Rough figures, taken from calculations and perturbed at random.

Approximate r2SCAN meta-GGA energy difference ΔE (As site in the 2nd In0.5Al0.5As atomic plane minus main interfacial site) for tellurium occupying the arsenic site at the boundary between the In0.5Al0.5As layer and the underlying In0.5Ga0.5As(001) (1.44×10¹⁴ per cm²): about 0.21 eV.
The table lists the approximate r2SCAN meta-GGA E_mig for 3D diffusion for He interstitial migration in Nb as about 0.4 eV.
We report the approximate HSE06 hybrid DFT ΔE (interstitial in Ge bulk minus main interface site) for Li as an interstitial at the interface of Si0.5Ge0.5 on Ge(001) (1.55×10¹⁴ per cm²) (remark: the alloy is an ordered stand-in) as about 0.07 eV.
The approximate r2SCAN+rVV10 with HSE06 band edges number for the valence band step from the top layer to the bottom layer of the 2D heterostructure WS2/ZrNI (remark: this method failed a lab check: barrier for holes) is 0.02 eV.
Within the approximate r2SCAN+rVV10 with HSE06 band edges approximation, the valence band step from the top layer to the bottom layer for the 2D heterostructure ZrSSe/PtTe2 (remark: unreliable, as it has next to no gap; this method failed a lab check: barrier for holes) takes the value 1.83 eV.
For the change in n-type Schottky barrier height of B for Si in plane 3 (site 1, with 4 Si as neighbours) at a contact of amorphous Ti0.50Si0.50 on Si, sample 17, approximate r2SCAN (Ansatz, unrelaxed) yields 0.59 eV.
With approximate r2SCAN meta-GGA, the unrelaxed work of separation for a film of crystalline Zr3HfN4 on a-HfO2, interfacial oxygen 4.5 nm⁻² (remark: a learned potential made the glass) is about 4.20 J m-2.
Approximate HSE06 hybrid DFT puts the shift of the VBO and CBO (In0.25Ga0.75N − GaN) for substitutional B on the Ga or In site at the In0.25Ga0.75N/GaN(0001) heterointerface (2.85×10¹⁴ per cm²) at about -0.18 eV.
Note on diffusion of Ag-site Mo via Ag vacancies in Ag: highest transition-state energy among solute hops with approximate r2SCAN meta-GGA is about 0.5 eV.
Estimated interfacial segregation energy relative to bulk In0.25Ga0.75N for substitutional Cd on the Ga or In site at the In0.25Ga0.75N/GaN(0001) heterointerface (2.85×10¹⁴ per cm²) (remark: a nearly equal site gives another shift) (approximate r2SCAN meta-GGA): about 0.05 eV.
Method: approximate HSE06 hybrid DFT; property: shift of the VBO and CBO (Al0.25Ga0.75N − GaN); structure: substitutional B on the Al or Ga site at the Al0.25Ga0.75N/GaN(0001) heterointerface (2.85×10¹⁴ per cm²); value: about -0.01 eV.
The approximate HSE06 hybrid DFT number for the E_bind for neutral defects (positive if bound) of a vacancy on the Ga sublattice complexed with interstitial H in GaSb is 1.85 eV.
Within the approximate r2SCAN (VASP, relaxed) approximation, the change in n-type Schottky barrier height for an atom of carbon inserted among 1 Ti and 4 Si neighbours in a void of the amorphous Ti0.50Si0.50 contact film on Si (sample no. 2, site no. 3) takes the value about 0.1 eV.
The valence band step from the second layer to the first layer obtained with approximate HSE06 + spin-orbit coupling for AlAs0.375P0.625/Al0.4375Ga0.5625P on AlP(001) is 0.0 eV.
Modelling P63/mmc MoSe2(0001) on F-43m GaAs(110) with approximate r2SCAN+rVV10 with HSE06 band edges, one finds that the valence band step from the substrate to the film is about 0.37 eV.
Approximate r2SCAN meta-GGA predicts the interfacial segregation energy relative to bulk Si0.5Ge0.5 for interstitial lithium at the interface of Si0.5Ge0.5 grown on (110)-oriented silicon (1.19×10¹⁴ per cm²) (remark: the alloy is an ordered stand-in) to be about 0.0 eV.
Method: approximate HSE06 + spin-orbit coupling; property: conduction band step from the first layer to the second layer; structure: a Si0.625Ge0.3125Sn0.0625/SiSn (3.125% Sn) heterostructure, coherently strained to (001)-oriented Si0.75Ge0.25; value: -0.22 eV.
For reference, the approximate HSE06 hybrid DFT (-/2-) charge transition level above the VBM for a substitutional F impurity at the O site complexed with a vacancy on the Si sublattice in Si2N2O (Cmc21, no. 36) is about 3.08 eV.
